Estimates, from a fitted model

For each compound: ML-estimated forbidden gap [eV]; ML-estimated Debye temperature [K]
TlBiSe1.4Te0.6 = 0.09 160
In0.95Ga0.05P = 1.43 310
Sr3YTa3O12 = 4.53 410
InGaNi1.2Cu0.8Te4 = 0.82 200
Cd0.92Zn0.08Ag2P2S6 = 2.54 210
GaSe0.7S0.3 = 2.24 220
Zn2Cu4Ge3S10 = 2.00 340
Cs2PtI5.97Br0.03 = 1.30 110
AgIn2Te4Cu = 0.91 180
SeS0.9Br0.1 = 2.08 150
NaCdCO3F = 5.28 340
Mg0.4SiNi1.6O4 = 4.38 670
LiNb3(HoO3)4 = 2.04 440
GaAs0.99Bi0.01 = 1.29 340
LiSb0.3V0.7O3 = 2.93 470
Li2SrGeO4 = 5.73 490
Ag2GePbS4 (space group I-42m) = 1.78 180
EuMnH9 = 2.32 370
Ho3Lu2Y3O12 = 5.47 420
PrAg3S3 = 1.77 210
CsNb3Te2O12 = 3.49 320
AlTe = 2.08 200
MgCuO2 = 1.68 570
SPdO = 1.34 250
SrTi0.4CdSi0.6S4 (space group Ama2) = 2.66 270
Pt0.9Pd0.1S2 = 0.82 250
Zr0.2Hf0.8Br3.1 = 0.95 140
Ag2CoTe2 = 0.42 160
BiSbO2S = 1.62 230
Al2Te4Ni = 0.86 190
SmCrTe0.98S0.02O6 = 2.83 460
Li2SiTeO6 = 5.12 590